- Sr<sub>3</sub>In<sub>9</sub>Sn<sub>7</sub>Ge<sub>7</sub>P<sub>11</sub> [P1, No. 1]: ML-r2SCAN+rVV10 formation energy -0.30 eV per atom
- WSi3N6 [Cc]: ML-r²SCAN formation energy -0.93 eV per atom
- C<sub>8</sub>H<sub>4</sub>CuN<sub>2</sub>O<sub>4</sub> [Pnma, No. 62]: ML-r²SCAN formation energy -0.27 eV per atom
- Sr<sub>12</sub>SiC<sub>23</sub> [I-4m2, No. 119]: ML-r2SCANh formation energy -0.05 eV per atom
- RbAgHfTe3 [P21/m]: ML-r²SCAN formation energy -0.92 eV per atom
- Zr<sub>2</sub>CrCoOs<sub>2</sub>Mn<sub>2</sub> [P-4m2, No. 115]: ML-r²SCAN formation energy -0.19 eV per atom
- Sc<sub>6</sub>PdGe<sub>2</sub> [P-62m, No. 189]: ML-r²SCAN formation energy -0.71 eV per atom
- Ge<sub>11</sub>Se<sub>18</sub>S<sub>2</sub> [Im-3m, No. 229]: ML-r2SCAN+rVV10 formation energy -0.18 eV per atom
- HfNbCr [Imma, No. 74]: ML-r²SCAN formation energy 0.06 eV per atom
- LaAl<sub>3</sub>Te<sub>6</sub> [P2, No. 3]: ML-r2SCAN+rVV10 formation energy -0.83 eV per atom
- KRaNb<sub>2</sub>O<sub>6</sub>F [Immm, No. 71]: ML-r²SCAN formation energy -3.08 eV per atom
- Au<sub>2</sub>CoMg<sub>3</sub> [P1, No. 1]: ML-r2SCAN+rVV10 formation energy -0.32 eV per atom